# Machine-learning estimates

## Ca5Ge2Po2 (Cmcm), Po on Ge's site, in the growth that favours it most
ML-r2SCAN with HSE06 band edges results
remark: further charges may be stable
formation energy with Fermi level in mid gap: 1.12 eV

## vanadium oxide V4O5 (I4/m), (001) slab
ML-RPBE results
adsorption energy of O by RPBE: -0.70 eV

## Sb(0001) on NbN(110) (rock salt structure)
ML-r2SCAN+rVV10 results
remark: this method failed a lab check
work of separation: 1.40 J/m²

## cadmium telluride CdTe (P63mc), As_Te
an ML model of the study of a defect (r2SCAN+rVV10, against HSE06's band edges) results
remark: further charges may be stable
defect's formation energy in mid-gap, under the growth that favours it: 0.42 eV

## rubidium indium iodide Rb2InI5 (P21/c)
ML-r2SCAN+rVV10 results
formation energy: -1.21 eV per atom

## Sr2AlSi2O6N (P-421m)
ML-HSE06 results
electronic permittivity: 2.84

## ZnS0.875Te0.125/In0.625Al0.1875Ga0.1875P on In0.25Ga0.75As(001)
ML-HSE06+SOC results
remark: this method failed a lab check
electron barrier from the first layer into the second: 0.04 eV

## bilayer La2PI2
ML-r2SCAN+rVV10 results
remark: this method failed a lab check
work of separation: 0.207 J/m²